Estimates for ideal, clean interfaces

## Zr₅Si₃(0001) [P6₃/mcm] on top of Ge₂As₂Te₅(0001) [P3̄m1]
ML-estimated r²SCAN+rVV10 results
remark: this method failed a lab check: work of separation
work of separation W_sep: 2.58 J m⁻²

## Co₂MnGa(111) [Fm3̄m] on top of Nb₆C₅(110) [C2/m]
ML-estimated r²SCAN+rVV10 results
work of separation W_sep: 4.57 J m⁻²

## TaAs(001) [I4₁md] on top of HfSi(001) [Pnma]
ML-estimated r²SCAN+rVV10 results
work of separation W_sep: 4.07 J m⁻²

## HoRh(110) [Pm3̄m] on top of PbTiO₃(210) [P4mm]
ML-estimated r²SCAN+rVV10 results
remark: this method failed a lab check: work of separation
work of separation W_sep: 2.43 J m⁻²

## Au(111) on ZrN(110)
ML-estimated r²SCAN+rVV10 results
remark: this method has passed no lab check, and failed one on pairs that react
work of separation W_sep: 2.88 J m⁻²

## Pm-3n Mo3Si(100) on Fm-3m Rh(110)
ML-estimated r²SCAN+rVV10 results
work of separation W_sep: 5.43 J m⁻²

## Ru(101̄0) [P6₃/mmc] on top of TaRu(110) [P4/mmm]
ML-estimated r²SCAN+rVV10 results
work of separation W_sep: 5.81 J m⁻²

## MoP(0001) [P6̄m2] on top of BaF₂(111) [Fm3̄m]
ML-estimated r²SCAN+rVV10 results
remark: this method failed a lab check: work of separation
work of separation W_sep: 0.82 J m⁻²